Approximate values from a learned model for possibly hypothetical materials

| compound | space group | case | theory | remark | result |
|---|---|---|---|---|---|
| Ga2TeS2 | I4_1md | F on the S site (F_S) | ML-hybrid DFT (HSE06) | further charges may be stable | (+/0) CTL above the VBM 1.68 eV |
| Pmc21 AlInN2(100) [wurtzite (11-20)] on F-43m GaSb(110) | - | - | ML-r²SCAN+rVV10 with HSE06 band edges | - | hole barrier from AlInN2 into GaSb -1.74 eV |
| Ti56Nb28Si10Zr6 metallic glass | - | - | ML-DFT (r2SCAN) | a learned potential made the glass | mass density ρm 5.82 g/cm³ |
| PbZr0.5Hf0.5O3/Ba0.5Ca0.5HfO3 heterostructure on a (001) PbHfO3 substrate | - | - | an ML model of a dielectric-dependent hybrid with spin–orbit coupling | this method failed a lab check | electron barrier from PbZr0.5Hf0.5O3 into Ba0.5Ca0.5HfO3 1.36 eV |
| rubidium holmium oxide (Rb5HoO4) | Pmmn | - | ML-r²SCAN, quasi-harmonic to first order | - | average linear CTE at room temperature (r2SCAN) 20.1 ×10⁻⁶ K⁻¹ |
| intermetallic Fe3Tl3In8 | Immm | - | ML-DFT (r2SCAN) | - | plasma energy 3.43 eV |
| aluminum niobium tantalum oxide (AlNbTaO6) | P4_2nm | - | ML-r²SCAN+U | - | ΔEf -3.09 eV/atom |
| Ge3Ir2S3 | R-3 | - | ML-DFT (r2SCAN) | - | lattice contribution to the thermal conductivity at room temperature (directional average, single isotope per element, r2SCAN + BTE) 14.0 W/mK |
| NiPd8Ga2 | C2/m | - | ML-DFT (r2SCAN) | - | bulk resistivity at room temperature 15.8 μΩ cm |
| a-Si0.87B0.13O0.15N1.19 | - | - | ML-r²SCAN+rVV10 | a learned potential made the glass | mass density ρm 2.93 g/cm³ |
| Ba0.5Sr0.5TiO3/LaGa0.75Sc0.25O3 on BaSnO3(001) | - | - | an ML model of a dielectric-dependent hybrid with spin–orbit coupling | this method failed a lab check | hole barrier from Ba0.5Sr0.5TiO3 into LaGa0.75Sc0.25O3 0.39 eV |
| a-ZrO2-HfO2-TiO2 (28 mol% HfO2 and 19 mol% TiO2, balance ZrO2) | - | - | ML-DFT (r2SCAN) | a learned potential made the glass | DC dielectric constant 23.2 |
| barium mercury fluoride (BaHg2F6) | P-31m | (0001) facet | ML-DFT (r2SCAN) | - | E_ads(H) from r2SCAN 0.15 eV |
| Mg6Ti3B2N10 | Pm | - | ML-DFT (r2SCAN) | - | bulk modulus K 160 GPa |
| (101) In4Se3S3 surface | I-4m2 | - | ML-r²SCAN+rVV10 | - | ionisation energy 6.21 eV |
| double-layer CaHBr | - | - | ML-r²SCAN+rVV10 | this method failed a lab check | work of separation 0.278 J/m² |
| interface between crystalline Cd3TiN4 and ZrO2 | - | - | ML-DFT (r2SCAN) | a learned potential made the glass | unrelaxed work of adhesion 2.20 J/m² |
| amorphous Ti42Hf40Zr18 oxide | - | - | ML-DFT (r2SCAN) | a learned potential made the glass | DC dielectric constant 23.7 |
| Ca(100) on top of TiZrO4(001) [P-1] [baddeleyite (001)] | - | - | ML-r²SCAN+rVV10 with HSE06 band edges | this method failed a lab check | n-SBH 0.44 eV |
| GaSb(110)/CaCrO4(101) | - | - | ML-r²SCAN+rVV10 | this method failed a lab check | work of separation 0.38 J/m² |
| In0.1875Al0.0625Ga0.75As/In0.75Al0.25As0.0625P0.9375 heterostructure on a (001) GaAs substrate | - | - | ML-HSE06 with spin–orbit coupling | this method failed a lab check | hole barrier from In0.1875Al0.0625Ga0.75As into In0.75Al0.25As0.0625P0.9375 0.51 eV |
| (021) YSiH surface | Cmcm | - | ML-DFT (r2SCAN) | - | workfunction 4.32 eV |
| a-HfO2-SrO-La2O3 (41.5 mol% SrO and 9.3 mol% La2O3, balance HfO2) | - | - | ML-r²SCAN+rVV10 | a learned potential made the glass | energy of formation -3.57 eV/atom |
| RhAl3 | P63/mmc | (10-10) surface | ML-DFT (r2SCAN) | - | adsorption energy of NH2 calculated with the r²SCAN functional -1.04 eV |
| amorphous Pt69Zr25Y6 oxynitride with 62% N | - | - | ML-r²SCAN+rVV10 | a learned potential made the glass | Young's modulus (Y) 108 GPa |
| lithium strontium tin telluride (Li2SrSn2Te4) | R-3m | - | ML-DFT (r2SCAN) | - | electronic part of the relative permittivity at the r²SCAN level 9.9 |
| Sr4SeS3 | C2/m | (201) surface | ML-r²SCAN+rVV10 | - | surface energy γ 0.74 J/m² |
| rubidium sodium niobium oxide (RbNaNb2O6) | P4/mmm | - | ML-DFT (r2SCAN) | - | electronic part of the relative permittivity at the r²SCAN level 5.58 |
| C9H9VFrO7PS | P-1 | - | ML-r²SCAN+rVV10 | - | hole mass 10.0 m₀ |
| I4/mmm Ba4Sb2O(001) on Pnma CsPbBr3(010) | - | - | ML-r²SCAN+rVV10 | this method failed a lab check | work of separation 0.71 J/m² |
| VNi4SbMo6P3 | C2/m | - | ML-r²SCAN+rVV10 | - | ΔEf -0.41 eV/atom |
| potassium beryllium oxide (K2Be2O3) | P2_1/c | - | ML-DFT (r2SCAN) | - | bulk modulus K 59 GPa |